orthorhombic Ti2NiIrGe4 in Amm2 by ML-r²SCAN => rms Fermi velocity 2.8 ×10⁵ m/s
monoclinic Ti4Sn7 in C2/m by ML-r²SCAN => highest plasma frequency 2.5 eV